Estimates, from a fitted model

Columns: ML-estimated band gap [eV]; ML-estimated mean atomic volume [Å³]; ML-estimated formation enthalpy [eV/at.]; ML-estimated Young's modulus [GPa]
ZnInAlSe4: 2.53 25.4 -0.9 57
WO2.3F0.7: 3.20 13.57 -2.3 166
Nd2Hf1.9V0.1O7: 3.47 13.61 -3.8 222
K2Pd2Al12O21: 3.14 11.87 -3.0 153
Ba2NF: 1.93 23.2 -2.0 60
Cs3Bi0.64Sb1.36Br9: 2.41 38.3 -1.3 18.4
Na2Mo0.9W0.1O4: 4.56 13.81 -2.2 71
Pb0.5Sn0.5Se: 0.23 27.7 -0.46 63
Sr2H3Cl: 3.22 17.20 -1.2 64
AlAs0.13Sb0.87: 1.60 28.0 -0.30 78
monoclinic Br2Ni2Se2O11 (P2_1/m, no. 11): 3.44 14.23 -0.65 57
Rb2TeS2: 1.83 33.0 -0.9 26.7
H2Pb0.75Ge0.25TeO6: 2.99 11.18 -1.1 85
Sr2La2Si3.9Ge0.1O13: 6.95 13.54 -3.5 126
LiSn2N3: 2.04 12.83 -0.25 170
Fe5SbO10: 2.17 10.95 -1.7 192
triclinic RbNb3CuBr9 (P-1, no. 2): 0.93 27.2 -1.2 30.6
Gd1.18Sc0.82Se3: 1.17 24.4 -2.0 81
mercuric nitride (Hg3N2): 0.90 18.41 0.44 49.6
Ag2PbO3: 1.15 15.18 -0.53 45.5
RuSn0.2Ge0.8: 0.11 14.73 -0.32 204
AgPb2Cl5: 3.47 25.4 -1.1 27.2
Sm2Ti1.6V0.4O7: 2.53 12.05 -3.5 220
Y3WCl3O6: 3.67 14.49 -3.1 134
Lu0.64Er0.36VO4: 3.65 13.01 -3.1 144
ordered GeTe0.5Se1.5: 1.56 28.6 -0.28 28.2
Ce2Si3As2Se4S2: 1.61 24.3 -1.1 59
AlSe: 2.32 24.3 -1.0 45.1
CsAlS2: 4.70 29.9 -1.6 25.2
LiCuGaF6: 4.40 10.85 -2.6 91
hexagonal In0.14Ga0.86ClO0.05 (P6_3mc, no. 186): 3.04 26.3 -1.1 23.3
Cs2RbH2I: 4.16 35.1 -0.9 17.3